Surrogate-model predictions

| Compound | Theory | Remark | Work of separation [J/m²] |
|---|---|---|---|
| ruthenium aluminide (110) (Pm-3m) with a nickel monosilicide (111) (Pnma) overlayer | surrogate r2SCAN+rVV10 | - | 4.4 |
| Pmmn Cu3Sn(100) on R-3 ZnPtF6(01-12) | surrogate r2SCAN+rVV10 | this method failed a lab check: work of separation | 0.98 |
| CuRhO2 (01-12) (R-3m) with a silicon diselenide (100) (Ibam) overlayer | surrogate r2SCAN+rVV10 | - | 0.46 |
| calcium chloride (100) (Pnnm) with a titanium nitride (100) (Fm-3m) overlayer | surrogate r2SCAN+rVV10 | this method failed a lab check: work of separation | 0.32 |
| Ca4As2O (101) (I4/mmm) with a copper aluminum ditelluride (001) (I-42d) overlayer | surrogate r2SCAN+rVV10 | - | 0.67 |
| Cmcm YSi(010) on I4/mmm Mn2Au(001) | surrogate r2SCAN+rVV10 | - | 2.29 |
| disilicon dinitride oxide (010) (Cmc21) with a RbLaSe2 (10-14) (R-3m) overlayer | surrogate r2SCAN+rVV10 | - | 1.81 |
| P63/mmc Ti3Al(10-10) on C2/m Pt3Si(110) | surrogate r2SCAN+rVV10 | - | 5.14 |
| silver (110) (Fm-3m) with a nickel antimonide (10-10) (P63/mmc) overlayer | surrogate r2SCAN+rVV10 | - | 1.74 |
| copper germanium telluride (010) (Imm2) with a Zr5Al3C (10-10) (P63/mcm) overlayer | surrogate r2SCAN+rVV10 | - | 2.27 |
| hafnium dihydride (101) (I4/mmm) with a magnesium (10-10) (P63/mmc) overlayer | surrogate r2SCAN+rVV10 | - | 1.75 |
| Fm-3m ScS(100) on Fm-3m Cs2TeCl6(111) | surrogate r2SCAN+rVV10 | this method failed a lab check: work of separation | 0.97 |
| I4/mmm Ca4As2O(101) on P63/mmc SrAgP(10-10) | surrogate r2SCAN+rVV10 | - | 1.24 |
| calcium (110) (Fm-3m) with a pentamolybdenum trisilicide (110) (I4/mcm) overlayer | surrogate r2SCAN+rVV10 | - | 2.31 |
| P63/mmc Zr(0001) on Pnma LaGaO3(110) | surrogate r2SCAN+rVV10 | this method failed a lab check: work of separation | 2.77 |
| FeAl3Si2 (001) (Pbcn) with a dititanium carbide (100) (Fd-3m) overlayer | surrogate r2SCAN+rVV10 | - | 3.61 |